Surrogate-model predictions

gallium mononitride, nearest-neighbor Li<sub>i</sub>–Ga<sub>i</sub> pair / ML-estimated HSE06 / association energy (positive = bound) for Ga<sub>i</sub><sup>•</sup> + Li<sub>i</sub><sup>•</sup> + 2 e⁻ -> (Ga<sub>i</sub>-Li<sub>i</sub>)<sup>×</sup>: 0.39 eV
elemental silicon, vanadium interstitial defect complexed with a K interstitial defect / ML-predicted HSE06 / association energy (positive = bound) for K<sub>i</sub><sup>•</sup> + vanadium<sub>i</sub><sup>•</sup> -> (K<sub>i</sub>-vanadium<sub>i</sub>)<sup>••</sup>: -0.01 eV
beta-gallium sesquioxide, nearest-neighbor P<sub>O</sub>–C<sub>O</sub> pair / surrogate HSE06 / association energy (positive = bound) for C<sub>O</sub><sup>••••</sup> + P<sub>O</sub><sup>•••</sup> -> (C<sub>O</sub>-P<sub>O</sub>)<sup>•••••••</sup>: -1.95 eV
c-boron nitride, nearest-neighbor Ni<sub>B</sub>–Mg<sub>B</sub> pair / ML-predicted HSE06 / association energy (positive = bound) for Mg<sub>B</sub>′ + Ni<sub>B</sub>′′ -> (Mg<sub>B</sub>-Ni<sub>B</sub>)′′′: -1.02 eV
m-hafnium(IV) oxide, nearest-neighbor W<sub>Hf</sub>–Fe<sub>Hf</sub> pair / ML-predicted HSE06 / association energy (positive = bound) for Fe<sub>Hf</sub><sup>•</sup> + W<sub>Hf</sub><sup>••</sup> -> (Fe<sub>Hf</sub>-W<sub>Hf</sub>)<sup>•••</sup>: -0.4 eV